ML estimates for possibly hypothetical materials.

With ML-r2SCAN+rVV10 and HSE06, we obtain for B3AsSe2 [P3m1] a static dielectric constant of 7.6.
Calculations on CaMo2O7 [P21] with ML-DFT-r2SCAN yield a static dielectric constant of 5.79.